Estimates from a network trained on simulations for possibly hypothetical materials (not calculations)

amorphous Lu0.88Mg0.12O1.03N0.27 by ML-r²SCAN+rVV10 (remark: a learned potential made the glass) -> formation energy -3.13 eV atom⁻¹
amorphous P52C48 at 1.719 g/cm³ by ML-r²SCAN+rVV10 (remark: a learned potential made the glass) -> formation energy 0.42 eV atom⁻¹
amorphous P50Al50 oxide by ML-r²SCAN+rVV10 (remark: a learned potential made the glass) -> formation energy -2.79 eV atom⁻¹
amorphous Co48Zn18Mo18Nb16 (at.%) by ML-DFT (r2SCAN) (remark: a learned potential made the glass) -> formation energy 0.14 eV atom⁻¹